Approximate values from a learned model (not first-principles results):

Crystal; Theory; Remark; Density [g/cm³]
amorphous Si82As18 oxide; ML-r2SCAN+rVV10; a learned potential made the glass; 2.5
La–Y–Ta–Si amorphous alloy (46 at.% La, 23 at.% Y, 18 at.% Ta and 13 at.% Si); ML-r2SCAN; a learned potential made the glass; 6.8
a-Ge–Sb–Se (32 at.% Ge, 35 at.% Sb and 33 at.% Se); ML-r2SCAN+rVV10; a learned potential made the glass; 5.3
amorphous Ta42Al23Hf21Zr14 oxide; ML-r2SCAN+rVV10; a learned potential made the glass; 7.1
amorphous Te86Ni14 oxide; ML-r2SCAN+rVV10; a learned potential made the glass; 5.6
a-Al–Co–Si (24 at.% Al, 15 at.% Co and 61 at.% Si); ML-r2SCAN; a learned potential made the glass; 3.9
Al–Fe amorphous alloy (63 at.% Al and 37 at.% Fe); ML-r2SCAN; a learned potential made the glass; 4.5
amorphous Ge41Sb20S39; ML-r2SCAN+rVV10; a learned potential made the glass; 4.3
a-Al–Sb–P–Se (23 at.% Al, 8 at.% Sb, 5 at.% P and 64 at.% Se); ML-r2SCAN+rVV10; a learned potential made the glass; 4.1
a-Si-Al-B-O-N (cation ratio Si:Al:B = 61:31:8, N/(N+O) = 0.45); ML-r2SCAN+rVV10; a learned potential made the glass; 2.8
a-HfZrAlOx (Hf:Zr:Al = 41:34:25); ML-r2SCAN+rVV10; a learned potential made the glass; 6.8
amorphous La65Ca35 oxide; ML-r2SCAN+rVV10; a learned potential made the glass; 5.2
amorphous Ta46W30Mo24 oxide; ML-r2SCAN+rVV10; a learned potential made the glass; 6.0
a-LaNbSiOx (La:Nb:Si = 41:35:24); ML-r2SCAN+rVV10; a learned potential made the glass; 5.0
Co–Ta–P amorphous alloy (58 at.% Co, 17 at.% Ta and 25 at.% P); ML-r2SCAN; a learned potential made the glass; 10.1
amorphous aluminum magnesium germanium oxide (Mg/(Al+Mg+Ge) = 0.12, Ge/(Al+Mg+Ge) = 0.07); ML-r2SCAN+rVV10; a learned potential made the glass; 3.3
amorphous Zr67Si33 oxide; ML-r2SCAN+rVV10; a learned potential made the glass; 4.4
a-Ag–Ge–Se–S (9 at.% Ag, 26 at.% Ge, 46 at.% Se and 19 at.% S); ML-r2SCAN+rVV10; a learned potential made the glass; 4.4
a-Sb–Se–S (15 at.% Sb, 63 at.% Se and 22 at.% S); ML-r2SCAN+rVV10; a learned potential made the glass; 4.2
a-Si-Y-Al-O-N (cation ratio Si:Y:Al = 69:18:13, N/(N+O) = 0.2); ML-r2SCAN+rVV10; a learned potential made the glass; 3.1
amorphous Si63B23P14 oxide; ML-r2SCAN+rVV10; a learned potential made the glass; 2.2
amorphous aluminum lanthanum oxide (Al0.81La0.19O1.5); ML-r2SCAN+rVV10; a learned potential made the glass; 3.9
a-HfAlTiSiOx (Hf:Al:Ti:Si = 63:20:9:8); ML-r2SCAN+rVV10; a learned potential made the glass; 7.4
a-TiYOx (Ti:Y = 66:34); ML-r2SCAN+rVV10; a learned potential made the glass; 4.4